These calculated values have been blurred a little, so none is exact.

Note that the approximate r2SCAN+rVV10 with HSE06 band edges p-type Schottky barrier for Im-3m Ra(110) on F-43m AgI(110) (remark: this method failed a lab check: a barrier's change between two metals on one substrate) is 1.7 eV.
In approximate HSE06 hybrid DFT, the binding energy for neutral defects (positive if bound) associated with Se at a substitutional site adjacent to Zn at a substitutional site in diamond cubic Si (No. 227) is about 2.9 eV.
For reference, the approximate r2SCAN meta-GGA migration energy for two-dimensional diffusion in the (0 0 1) plane for S interstitial migration in rhombohedral YOF (No. 166, -2 charge state) (remark: In r2SCAN a form with the displaced host atom further from the guest, or the host further rearranged, lies up to 0.2 eV below the lowest compact form) is 0.8 eV.
With exchange and correlation described by approximate HSE06 hybrid DFT, the binding energy for E$_{F}$ at the CBM (positive if bound) for Al replacing Hf adjacent to Nb replacing Hf in monoclinic HfO$_{2}$ is 0.0 eV.
Estimated electron Schottky barrier shift Δφ$_{Bn}$ for S for Si in the film (site 3, with 7 Ti and 1 Si as neighbours) at a contact of amorphous Ti0.50Si0.50 on Si, sample 7 (approximate HSE06 with spin–orbit coupling): about -0.1 eV.
For Pt-vacancy-assisted migration of Pt-site Mn in fcc Pt (No. 225) (remark: In r2SCAN the guest polarises the host, so that the supercell has 16 Bohr magnetons at the lowest form, and 8 at the saddle), the diffusional activation energy expected from approximate r2SCAN meta-GGA is 1.5 eV.
Turning to F replacing O adjacent to an O vacancy in HfSiO$_{4}$ (No. 141), the approximate HSE06 hybrid DFT metastable transition level ε(+2/+3) measured from the VBM amounts to 3.75 eV.
